Approximate values from a learned model for real and hypothetical materials (not simulated directly).

We ran ML-HSE06 on B4 Bi2 Cu5 O14 [P-1, no. 2] and found that its electronic contribution to the dielectric constant is 3.74.